Surrogate-model predictions

When Pnma IrGe(011) on R-3m KSmS2(0001) is calculated with ML-estimated r²SCAN+rVV10 (remark: this method failed a lab check: work of separation), the work of separation is 0.3 J m-2. We ran ML-estimated r²SCAN+rVV10 on P6/mmm LaGa2(10-12) on top of P4/nmm ThOTe(001) (remark: this method failed a lab check: work of separation) and found that its work of separation is 1 J m-2. When P63/mmc Ti2AlC(0001) on top of Fm-3m Rb2O(110) is calculated with ML-estimated r²SCAN+rVV10 (remark: this method failed a lab check: work of separation), the work of separation is 2 J m-2. We ran ML-estimated r²SCAN+rVV10 on Pm-3m MgPd(100) on top of P-3m1 TiSe2(0001) and found that its work of separation is 1.7 J m-2. We ran ML-estimated r²SCAN+rVV10 on Pm-3n Mo3Ge(110) on top of Fm-3m ZrO2(110) (remark: this method failed a lab check: work of separation) and found that its work of separation is 2.3 J m-2. We ran ML-estimated r²SCAN+rVV10 on Pmmn CuTe(001) on I4/mmm VNi3(112) and found that its work of separation is 1.7 J m-2. We ran ML-estimated r²SCAN+rVV10 on Fm-3m K2SnCl6(110) on top of R-3m KYS2(0001) and found that its work of separation is 0.2 J m-2. When Fm-3m Ni(100) on top of Pnnm CrB4(101) is calculated with ML-estimated r²SCAN+rVV10, the work of separation is 4.5 J m-2. We ran ML-estimated r²SCAN+rVV10 on Pm-3m PrMg(110) on top of Fm-3m RbF(100) (remark: this method failed a lab check: work of separation) and found that its work of separation is 0.4 J m-2. We ran ML-estimated r²SCAN+rVV10 on the LaInO3(100)–Ta(110) interface (remark: this method failed a lab check: a work of adhesion's change between two substrates) and found that its work of separation is 3.2 J m-2. We ran ML-estimated r²SCAN+rVV10 on Pnma Co2Si(101) on top of P63/mmc Nb2AlC(0001) and found that its work of separation is 5.5 J m-2. We ran ML-estimated r²SCAN+rVV10 on Pmn21 Ag3PS4(100) on top of I41/a CaMoO4(101) and found that its work of separation is 0.5 J m-2. We ran ML-estimated r²SCAN+rVV10 on Zr(0001) on LaScO3(100) (orthorhombic perovskite structure) (remark: this method failed a lab check: a work of adhesion's change between two substrates) and found that its work of separation is 2.2 J m-2. When R3m Sb2TeSe2(0001) on top of R-3 Ba2BiSbO6(0001) is calculated with ML-estimated r²SCAN+rVV10, the work of separation is 0.3 J m-2. When Im-3m Li(100) on top of Fm-3m TaC(100) is calculated with ML-estimated r²SCAN+rVV10, the work of separation is 1.6 J m-2. We ran ML-estimated r²SCAN+rVV10 on Fd-3m ZrW2(100) on Pm-3m CsCl(100) (remark: this method failed a lab check: work of separation) and found that its work of separation is 0.9 J m-2. When P21/c Pb2O3(100) on top of Pcca BiGaO3(001) is calculated with ML-estimated r²SCAN+rVV10, the work of separation is 0.7 J m-2. We ran ML-estimated r²SCAN+rVV10 on Pb(001) on MoB2(01−12) (rhombohedral MoB2 structure) (remark: this method has passed no lab check, and failed one on pairs that react) and found that its work of separation is 1.9 J m-2. We ran ML-estimated r²SCAN+rVV10 on Fd-3m YPt2(110) on top of Pm-3m NdZn(110) and found that its work of separation is 3.1 J m-2. When P63/mmc Tb(0001) on top of Pm-3n V3Sb(111) is calculated with ML-estimated r²SCAN+rVV10, the work of separation is 3.4 J m-2. We ran ML-estimated r²SCAN+rVV10 on Cmcm BaPd(111) on top of R-3m AgScO2(01-12) (remark: this method failed a lab check: work of separation) and found that its work of separation is 1.2 J m-2. When Fd-3m HfMo2(110) on top of Fm-3m SnTe(100) is calculated with ML-estimated r²SCAN+rVV10 (remark: this method failed a lab check: work of separation), the work of separation is 3.2 J m-2. We ran ML-estimated r²SCAN+rVV10 on I41/a BaWO4(112) on top of F-43m AlP(100) and found that its work of separation is 1.2 J m-2. When P4/nmm SnO(001) on top of Fm-3m CeO2(111) is calculated with ML-estimated r²SCAN+rVV10, the work of separation is 0.3 J m-2.